Output of a DFT surrogate for known or invented materials:

We ran ML-r2SCAN+rVV10 on a dilute Ag solute in Sb (space group R$\bar{3}$m, rhombohedral) and found that its heat of solution with respect to the pure elemental solute is 0.87 eV.
We ran ML-r2SCAN+rVV10 on a cubic NbN(100)/cubic BAs(110) stack (remark: this method failed a lab check) and found that its work of separation W$_{sep}$ is 1.43 J/m^2.